Machine-learning estimates, not calculations

compound	method	remark	separation work [J/m²]
ZnSnP$_2$(100)/BaMoO$_4$(001) interface	ML-predicted r²SCAN+rVV10	-	0.42
P-421m AgYTe2(101) on Fm-3m SrF2(111)	ML-predicted r²SCAN+rVV10	-	0.48
P42/mnm IrO2(100) on Fm-3m Li2S(110)	ML-predicted r²SCAN+rVV10	this method failed a lab check: work of separation	1.66
Ccce AuSn4(110) on R-3m PtTe(0001)	ML-predicted r²SCAN+rVV10	-	0.62
Er(10-10)/BaAg$_2$(011) interface	ML-predicted r²SCAN+rVV10	-	1.52
Zr$_5$Si$_3$(10-10)/V$_3$B$_2$(201) interface	ML-predicted r²SCAN+rVV10	-	4.62
Mo$_3$Ga(110)/LaRh(010) interface	ML-predicted r²SCAN+rVV10	-	2.87
LiZn(110)/Nb$_3$Sn(110) interface	ML-predicted r²SCAN+rVV10	-	2.91